Surrogate-model predictions

According to estimated r2SCAN+rVV10, a NbPd₃(001) (I4/mmm)/RbCl(110) (Fm3̄m) stack (remark: this method failed a lab check: work of separation) has a separation work of 0.63 J/m^2.